orthorhombic FeSe2(010) covered by SiO2(100) [P41212] was studied in ML-r2SCAN+rVV10 with HSE06 band edges, where its valence-band offset (SiO2 minus FeSe2) equals -3.27 eV.